formula; space group; system; method; remark; result
TaO2Br; Cmcm; (112) face; ML-r2SCAN+rVV10; -; ionization energy 7.44 eV
Lu3AlO6; Cmc21; -; ML-PBE0; -; ion-clamped dielectric constant 3.52
PrZr4In3Fe2Pd; P4/mmm; (110) surface; ML-r²SCAN; -; work function φ 3.83 eV
BaSr2I6; Pnna; -; ML-r2SCANh; without LO-TO splitting; highest-frequency Γ mode without LO–TO splitting 138 cm^-1
Pt3Tl/amorphous ZrO2 interface; -; -; ML-r²SCAN; a learned potential made the glass; rigid work of separation 0.80 J m⁻²
Ga2O3; Fdd2; oxygen monovacancy (V_O); ML-HSE; further charges may be stable; (−1/0) acceptor level above the valence band 4.38 eV
LaPd4CuZn2; R-3m; -; ML-r²SCAN; -; intraband plasma frequency 4.52 eV
La6PtAu5; Cmmm; -; ML-r²SCAN; -; intraband plasma frequency 4.49 eV
Na3NSeO3; R3c; -; ML-r²SCAN; -; isotope-pure κ_ph at T = 300 K, averaged over directions (BTE, r2SCAN) 1.54 W/(m K)
Te in Cu at 650 K; -; -; ML-r²SCAN; -; Gibbs energy of GB segregation -0.94 eV
interface of AlP1−xSbx (x = 0.75) with Al0.8125Ga0.1875As0.5P0.5 (substrate: InP(001)); -; -; ML-HSE06 with spin–orbit coupling; this method failed a lab check; conduction band discontinuity ΔE_c (positive if higher in Al0.8125Ga0.1875As0.5P0.5) -0.38 eV
CsAg2I3; Pnma; -; ML-PBE0; -; static dielectric constant ε_0 7.3
CaY2HfSe3S3; Imma; (011) face, from the bulk band edges; ML-HSE; -; ionization energy 5.83 eV
BaZn4Ge3; P4/mmm; (102) face; ML-r²SCAN; -; work function φ 3.77 eV
Y3WO6(BO3); P63; -; ML-r²SCAN; -; effective mass of a hole (m*_h) 4.6 m0
NiPdZn2; P4/mmm; (111) face; ML-RPBE; -; ΔE_H (RPBE) -0.34 eV
AlTaO4; C2/m; -; ML-r2SCANh; -; ion-clamped dielectric constant 3.53
amorphous GeO2-SiO2 (49 mol% SiO2, balance GeO2); -; -; ML-r²SCAN; a learned potential made the glass; static relative permittivity 4.62
Al with Ir in solid solution (400 K); -; -; ML-r²SCAN; -; Gibbs energy of GB segregation -0.63 eV
NiRu3Sb8; P2/m; neutral Sb vacancy, Sb-rich; ML-r²SCAN; -; formation enthalpy 2.77 eV
Sn(100) deposited on rutile-type SnO2(110); -; -; ML-r2SCAN+rVV10 with HSE06 band edges; -; electron barrier height -0.42 eV
EuGe2VO7; C2; -; ML-r²SCAN; -; E_form -2.38 eV per atom
amorphous As36Se59Te5; -; -; ML-HSE; a learned potential made the glass; estimated band gap excluding tail states 2.08 eV
LaScO3/NaSbO3 on GdScO3(001); -; -; an ML model of a dielectric-dependent hybrid with spin–orbit coupling; this method failed a lab check; conduction band discontinuity ΔE_c (positive if higher in NaSbO3) -3.85 eV